ML estimates for real and hypothetical materials:

the interface between NiAl(110) and ZnO(11−20) was studied in ML-r²SCAN+rVV10 with HSE06 band edges, where its n-type barrier height equals -0.07 eV. Within ML-r²SCAN, ordered Si₁.₈Ge₁.₂Bi₂O₉ (P6₃/m, no. 176) is found to have an electronic part of the relative permittivity (ε_el) of 3.85. Within ML-r²SCAN, Mo₄V₈W (Cm, no. 8) is found to have a plasma frequency of 4.87 eV. Within ML-RPBE, the (001) face of Au₄Ni₃ (P4/nmm, no. 129) is found to have an adsorption energy of atomic oxygen at the GGA-RPBE level of 2.89 eV. GeK₃Se₆SrU (C2/c, no. 15) was studied in ML-r²SCAN+rVV10, where its predicted energy band gap equals 0.86 eV. Within ML-r²SCAN+U, the (213) face of uranium trioxide (I4₁md, no. 109) is found to have a surface energy γ of 0.70 J m⁻². Within ML-r²SCAN, Cu₂Mg₃Ni₁₀Pd₉ (P2/m, no. 10) is found to have a formation enthalpy of -0.13 eV atom⁻¹. Within ML-r²SCAN with HSE06 band edges, a Ni-for-Cu substitution in Au₂CuF₈ (P2₁/c, no. 14) (remark: further charges may be stable) is found to have an acceptor ionization energy (0/−1) of 3.25 eV. Within ML-r²SCAN, BC₆Hf₁₂In₃ (Pm-3m, no. 221) is found to have a room-temperature resistivity of 39.6 μΩ·cm. Sn5STe4 (I4mm) was studied in ML-r²SCAN+rVV10, where its formation enthalpy equals -0.28 eV atom⁻¹. An As-for-Se substitution in magnesium selenide (Fm-3m, no. 225) was studied in ML-DD-RSH-CAM (remark: further charges may be stable), where its (+1/0) defect level above the top of the valence band equals 0.78 eV. MnZrSe3 (P-1) was studied in ML-r²SCAN+rVV10, where its predicted energy band gap equals 0.49 eV.